{"formula": "Si37C35", "sg": "P3m1", "case": "Si vacancy", "xc": "ML-HSE06", "remark": "further charges may be stable", "(0/1-) charge transition level above the VBM [eV]": 1.00}
{"formula": "InGa2As3", "sg": "Cc, #9", "case": "Si at the As position", "xc": "ML-HSE06", "remark": "further charges may be stable", "(0/1-) charge transition level above the VBM [eV]": 0.01}
{"formula": "Sr4Ca2Al6O15", "sg": "R-3m, #166", "case": "Dy at the Sr position", "xc": "ML-HSE06", "remark": "further charges may be stable; 4f levels left out", "(0/1-) charge transition level above the VBM [eV]": 5.39}
{"formula": "LiHo3Ge2O8F2", "sg": "C2/c", "case": "Al on Ge's site", "xc": "ML-HSE06", "remark": "further charges may be stable; 4f levels left out", "(0/1-) charge transition level above the VBM [eV]": 1.13}